# Predictions of a model fitted to DFT for materials that may not exist

AgBiRuO4 in P21, no. 4
functional: ML-r2SCAN+rVV10
E_f: -1.00 eV atom⁻¹

SrNdLiTe2S in Cmcm, no. 63
functional: ML-r2SCAN+rVV10
effective hole mass: 0.70 m0

C6H14MgCl8O14 in P-1, no. 2
functional: ML-r2SCAN+rVV10
effective hole mass: 12.5 m0

TiCrSi4 in F222, (013) surface
functional: ML-r²SCAN
C adsorption energy (r2SCAN): 1.89 eV

amorphous SiMgNbOxNy (Si:Mg:Nb = 61:25:14, O:N = 52:48)
functional: ML-r2SCAN+rVV10
remark: a learned potential made the glass
ρ: 3.29 g/cm3

PdGa on Si(111), with segregated S
functional: ML-r²SCAN
interface energy: 0.50 J m-2

SnVO4 in P-1, no. 2
functional: ML-r2SCAN+U and HSE06
ion-clamped dielectric constant: 5.16

Tl(0001) on Al-ended Ti2AlC(0001) (211 MAX structure)
functional: ML-r2SCAN+rVV10
remark: this method failed a lab check
work of separation W_sep: 1.21 J m-2

Pnnm OsSb2(110) on Fd-3m Si(110), fit 3
functional: ML-r2SCAN+rVV10
remark: this method failed a lab check
work of separation W_sep: 1.86 J m-2

ML WSi2N4 supported on Sn (100)
functional: ML-r2SCAN+rVV10 with HSE06 band edges
remark: this method failed a lab check
n-type Schottky barrier: 1.08 eV

Mg3CrN4 in C2221, no. 20
functional: ML-r²SCAN
effective hole mass: 2.01 m0

AuLa/amorphous Al2O3 interface
functional: ML-r²SCAN
remark: a learned potential made the glass
W_sep (unrelaxed): 2.47 J m-2